## Fe₇₁Ni₆Si₅B₁₈ glass
ML-r2SCAN results
remark: a learned potential made the glass
dens.: 7.28 g/cm3

## amorphous Ge54Ga20Te26
ML-r2SCAN+rVV10 results
remark: a learned potential made the glass
dens.: 5.38 g/cm3

## amorphous (In₂O₃)₀.₅₆₂(SiO₂)₀.₂₅(SnO₂)₀.₁₈₈
ML-r2SCAN+rVV10 results
remark: a learned potential made the glass
dens.: 6.17 g/cm3

## amorphous (Al₂O₃)₀.₈₁(Ta₂O₅)₀.₁₉
ML-r2SCAN+rVV10 results
remark: a learned potential made the glass
dens.: 4.56 g/cm3